Surrogate-model predictions

## ferroelectric orthorhombic hafnium(IV) oxide, defect pair of a Lu substitutional on Hf and a N substitutional on O (LuHf–NO)
ML-HSE06 hybrid DFT results
binding energy (positive if they attract) (Fermi level at the conduction band's bottom): -0.39 eV

## beta-trisilicon tetranitride [P6₃/m], defect pair of a Mg substitutional on Si and a Ta substitutional on Si (MgSi–TaSi)
ML-predicted HSE06 hybrid DFT results
binding energy (positive if they attract) (Mg_Si(-2) + Ta_Si(+1) → Mg_Si–Ta_Si(-1)): 1.42 eV

## wurtzite GaN [P63mc], Ag on Ga's site next to interstitial O
ML-HSE06 hybrid DFT results
binding energy (positive if they attract) (Ag_Ga(0) + O_i(+1) → Ag_Ga–O_i(+1)): 0.85 eV

## 4H-carborundum [P6₃mc], defect pair of a Cl substitutional on C and the Cl interstitial (Cl_C–Clᵢ)
estimated HSE06 hybrid DFT results
binding energy (positive if they attract) (Fermi level at mid-gap): 0.76 eV

## monoclinic ZrO2 [P21/c], Mg on Zr's site next to Nb on Zr's site
ML-estimated HSE06 hybrid DFT results
binding energy (positive if they attract) (between neutral defects): 2.46 eV

## Si (elemental silicon), defect pair of Mg on a lattice site and Se on a lattice site (MgSi–SeSi)
estimated HSE06 hybrid DFT results
binding energy (positive if they attract) (Mg_Si(-1) + Se_Si(+2) → Mg_Si–Se_Si(+1)): 2.12 eV

## beta-gallium sesquioxide [C2/m], defect pair of the Cu interstitial and the N interstitial (Cuᵢ–Nᵢ)
ML-predicted HSE06 hybrid DFT results
binding energy (positive if they attract) (between neutral defects): 2.35 eV

## AlN (aluminium nitride), defect pair of a Mg substitutional on Al and a native N interstitial (Mg_Al–Nᵢ)
ML-predicted HSE06 hybrid DFT results
binding energy (positive if they attract) (Fermi level at the valence band's top): 1.68 eV

## α-Al2O3 [R-3c], As on O's site next to Re on Al's site
estimated HSE06 hybrid DFT results
binding energy (positive if they attract) (As_O(0) + Re_Al(+1) → As_O–Re_Al(+1)): 1.9 eV

## ordered Hf₀.₅Zr₀.₅O₂ [Pc], defect pair of a Ga substitutional on Hf and a Ge substitutional on Zr (GaHf–GeZr), ordered alloy phase
estimated HSE06 hybrid DFT results
binding energy (positive if they attract) (Ga_Hf(-1) + Ge_Zr(0) → Ga_Hf–Ge_Zr(-1)): 0.3 eV

## α-quartz silicon(IV) oxide, defect pair of a Ge substitutional on Si and a Na substitutional on Si (GeSi–NaSi)
ML-HSE06 hybrid DFT results
binding energy (positive if they attract) (Ge_Si(0) + Na_Si(+1) → Ge_Si–Na_Si(+1)): 0.46 eV

## GaSb (gallium(III) antimonide), defect pair of a Nb substitutional on Ga and a Re substitutional on Ga (NbGa–ReGa)
ML-predicted HSE06 hybrid DFT results
binding energy (positive if they attract) (between neutral defects): 0.15 eV